* Ni4Zn2Si in C2/m: ML-r²SCAN average sound velocity 3.15 km s⁻¹
* Ba1 Br6 Cr1 Na1 in P-31c, No. 163: ML-r2SCAN+rVV10 in-plane (ab) electron effective mass 12.7 m_e